1. KCO (space group I4/mmm): ML-r2SCAN effective mass of conduction electrons within the a–b plane 0.65 m0
2. UYO4 (space group R-3m, #166): ML-r²SCAN+U effective mass of conduction electrons within the a–b plane 3.5 m0